{"compound": "hexagonal Si3N4 (11-20) grown on LuIr2 (100)", "method": "ML-r2SCAN+rVV10", "shortest distance across [Å]": 2.08}
{"compound": "Rb2ZrCu2H2CO8", "space_group": "P-1", "method": "ML-r2SCAN+rVV10 shifted to the HSE06 gap", "refractive index at 589 nm": 1.79}
{"compound": "MnNiLa2O6", "space_group": "C2/m", "method": "ML-r2SCAN+U", "log moment slope with log volume": 0.27}
{"compound": "RbNbO3", "space_group": "Cc", "system": "at 300 K", "method": "ML-DFT-r2SCAN", "heat capacity weighted anharmonic linewidth percent of frequency": 3.82}